Surrogate-model predictions

Task: estimate the ML-predicted HSE06 result for interstitial Co paired with the Mo-on-Si substitution at nearest-neighbour distance in ZrSiO4 (space group I41/amd) (remark: shallow levels aren't counted).
Answer: CBM-referenced depth of ε(-1/-2) 0.45 eV

Task: estimate the ML-estimated HSE06 result for a complex of sulfur replacing an oxygen atom and a carbon interstitial in rutile SnO2 (remark: shallow levels aren't counted).
Answer: +6/+4 transition level relative to the CBM (downward) 2.53 eV

Task: estimate the ML-predicted HSE06 result for a Mn interstitial beside N in place of one O atom in Si2N2O (space group Cmc21) (remark: shallow levels aren't counted).
Answer: ε(+2/+1) measured down from the conduction band edge 5.15 eV

Task: estimate the estimated HSE06 result for a Li_i interstitial next to interstitial sodium in germanium (remark: shallow levels aren't counted).
Answer: energy of the +2/0 transition below the conduction band bottom 0.13 eV

Task: estimate the ML-estimated HSE06 result for a nearest-neighbor pair of selenium on the oxygen site and substitutional oxygen on the gallium sublattice in β-Ga2O3 (remark: shallow levels aren't counted).
Answer: energy of the +3/+1 transition below the conduction band bottom 2.77 eV

Task: estimate the ML-HSE06 result for the 1NN complex of In occupying one C site with substitutional Sc on the Si site in 4H-SiC (remark: shallow levels aren't counted).
Answer: ε(+3/+2) measured down from the conduction band edge 2.92 eV

Task: estimate the estimated HSE06 result for an extra C atom between lattice sites next to B on the Si sublattice in zinc-blende SiGe (an ordered alloy) (remark: shallow levels aren't counted).
Answer: 0/-1 transition level relative to the CBM (downward) 0.43 eV

Task: estimate the surrogate HSE06 result for a K atom occupying a Hf site beside F at an O site in monoclinic HfO2 (space group P21/c) (remark: shallow levels aren't counted).
Answer: charge transition level (+1/0) below the conduction band minimum 4.85 eV

Q: What does ML-predicted HSE06 give for a complex of substitutional La on the Zr sublattice and S replacing an O atom in monoclinic ZrO2 (space group P21/c) (remark: shallow levels aren't counted)?
A: The distance of the +3/+1 level below the conduction band is 3.61 eV.

Q: What does surrogate HSE06 give for Ag on Cd's site next to Mg on Cd's site in zinc-blende CdTe (remark: shallow levels aren't counted)?
A: The 0/-1 thermodynamic level below the CBM is 1.33 eV.

Q: What does estimated HSE06 give for an interstitial Fe atom immediately neighbouring substitutional Sc on the Si site in α-quartz SiO2 (remark: shallow levels aren't counted)?
A: The transition level below conduction band (+1/0) is 4.84 eV.

Q: What does ML-HSE06 give for substitutional Au on the Si site immediately neighbouring Co at an interstitial site in diamond cubic Si (space group Fd-3m) (remark: shallow levels aren't counted)?
A: The distance of the 0/-1 level below the conduction band is 0.38 eV.

Task: estimate the ML-HSE06 result for interstitial carbon beside a calcium atom occupying an aluminum site in θ-Al2O3 (space group C2/m) (remark: shallow levels aren't counted).
Answer: +1/0 thermodynamic level below the CBM 4.28 eV

Task: estimate the surrogate HSE06 result for Ge at a site normally held by La as a nearest neighbour of Be occupying one La site in A-La2O3 (remark: shallow levels aren't counted).
Answer: ε(+2/0) measured down from the conduction band edge 4.21 eV

Q: What does surrogate HSE06 give for As on N's site next to Mg on Al's site in 2H-AlN (remark: shallow levels aren't counted)?
A: The CBM-referenced depth of ε(0/-1) is 3.33 eV.

Task: estimate the ML-predicted HSE06 result for substitutional B on the Mg sublattice paired with P substituting for Mg in MgO (space group Fm-3m) (remark: shallow levels aren't counted).
Answer: ε(0/-1) measured down from the conduction band edge 1.24 eV

Task: estimate the ML-HSE06 result for the Al_In-Y_In pair in bixbyite In2O3 (space group Ia-3) (remark: shallow levels aren't counted).
Answer: energy of the +1/0 transition below the conduction band bottom 2.09 eV

Task: estimate the ML-estimated HSE06 result for the Fe_Ti-Cu_i pair in tetragonal SrTiO3 (space group I4/mcm) (remark: shallow levels aren't counted).
Answer: transition level below conduction band (+2/+1) 2.64 eV